# Surrogate-model predictions for real and hypothetical materials

At the ML-HSE06 hybrid DFT level, Te on Bi's site in Ca2BiVO6 [Cmc21] (remark: further charges may be stable) shows a transition level above valence band (+1/0) of 2.86 eV.
At the ML-HSE06 hybrid DFT level, Mn replacing Lu in Sn2Lu2O7 [Fd-3m, #227] (remark: further charges may be stable) shows a transition level above valence band (+1/0) of 0.74 eV.
According to ML-r²SCAN with HSE06 band edges, a C self-interstitial in C22H30N4O2 [P-1, #2] (remark: further charges may be stable) has a transition level above valence band (+1/0) of 1.31 eV.
At the ML-r²SCAN with HSE06 band edges level, F on O's site in RaCaO2 [Pmc21] (remark: further charges may be stable) shows a transition level above valence band (+1/0) of 3.80 eV.